Source of all values: a machine-learned model estimating the named method's output, not calculations or measurements. Some random noise has been added.

Entry for Bi(0001) on YVO4(100) (zircon structure) with F at a coverage of 2.00 ML trapped beneath the film (remark: this method failed a lab check: a work of adhesion's change between two substrates): ML-r2SCAN+rVV10 work of separation = 0.78 J/m2.
In the case of Rh(111) on O-ended PtCoO2(0001) (delafossite structure) with S at 0.14 monolayer coverage where the two meet (remark: this method has passed no lab check, and failed one on pairs that react), the work of adhesion (energy per area to part the interface into relaxed surfaces, leaving the impurity where the energy is lower) from ML-r2SCAN+rVV10 is 2.7 J/m².
ML-HSE06 | a vacancy decorated with two S on adjacent substitutional sites in silicon after capturing a single S interstitial | capture energy (drop in energy on adding one neutral interstitial to the neutral cluster) | 4.2 eV
Here the work of adhesion (energy per area to part the interface into relaxed surfaces, leaving the impurity where the energy is lower) for the Ga(010)-on-Al2O3(01-12) (corundum structure) interface carrying 9.2 N atoms per square nanometre (remark: not checked against measurements) is given by ML-r2SCAN as 1.60 J/m².
The value we adopt for the ML-HSE06 binding energy of the added interstitial of the defect in silicon made by adding Mn at an interstitial site to the C3V complex (remark: all defects neutral) is about 3.0 eV.
The ML-HSE06 result for the pair dissociation energy (energy needed to split the neutral pair into isolated neutral defects) of the nearest-neighbour configuration of Cu at an interstitial site and an interstitial F atom in quartz-type GeO2 is 3.96 eV.
The ML-HSE06 data give the pairwise binding energy for substitutional Sb on the O site and a single Na atom replacing Cu in adjacent positions in the cuprite Cu2O lattice (remark: all defects neutral) as -0.25 eV.
The ML-r2SCAN functional places the interfacial segregation energy (energy at the preferred interface site, taking the semiconductor interior as zero) for one vanadium atom in an interstitial position at an interface site in the Sr (fcc)/Ge(111) stack (remark: an idealized interface) at -1.3 eV.
Within ML-r2SCAN, the relaxed separation work (lower of the values for leaving the impurity on the film or on the substrate) for a film of Bi(0001) on baddeleyite-type ZrO2(001) with S at an areal density of 3.7 nm^-2 at the interface (remark: not checked against measurements) comes to 0.06 J/m².
Next is a pair of adjacent defects in SiC (P63mc) comprising Nb on the Si sublattice and one Ti atom in an interstitial position, where ML-HSE06 puts the defect-pair binding energy (all species neutral, positive for attraction) at 1.4 eV.
Property: relaxed separation work; system: an overlayer of Cd(0001) on YF3(010) (β-YF3 structure) with 0.45 ML of F at the buried interface (remark: not checked against measurements); ML-r2SCAN value: 0.60 J/m².
As for an extra Ru atom between lattice sites at the junction of TiGe2 and Si(111) (remark: an idealized interface), the bulk-to-interface segregation energy with ML-r2SCAN comes out at -2.08 eV.
If ML-HSE06 is used for an interstitial O atom and Ag at an interstitial site side by side in germanium, the resulting pair binding energy (energy of the isolated neutral defects minus that of the neutral pair) is about 0.6 eV.
The segregation energy (final minus initial energy as the dopant leaves the semiconductor interior for the best interface site) that ML-r2SCAN assigns to Sn on the Ge sublattice at the interface that Ge(001) forms with La5Si3 (remark: an idealized interface) is about -0.7 eV.
In this work, the relaxed separation work (lower of the values for leaving the impurity on the film or on the substrate) for W(110) on YAlO3(010) (orthorhombic perovskite structure) with a sheet density of 2.7e14 S atoms per cm² where the two meet (remark: this method failed a lab check: a work of adhesion's change between two substrates) at the ML-r2SCAN+rVV10 level is 2.1 J/m2.
Based on ML-r2SCAN+rVV10, the work of separation (relaxed, with the impurity staying on whichever surface gives the lower energy) for the interface between Sn(100) and ZnO(10-10) (wurtzite structure) containing 1/3 ML of F (remark: this method failed a lab check: a work of adhesion's change between two substrates) is estimated at about 1.0 J/m2.
For the impurity-modified work of separation of the interface between Ir(001) and RuB2(110) (ruthenium diboride structure) containing Cl at 0.75 monolayer coverage (remark: this method has passed no lab check, and failed one on pairs that react), ML-r2SCAN+rVV10 yields 1.06 J/m2.
